Estimated by a model fitted to DFT

| formula | theory | interfacial work of separation [J m-2] |
|---|---|---|
| R-3m Y2C(0001) on I-4 Ni3P(110) | surrogate r²SCAN+rVV10 | 3.17 |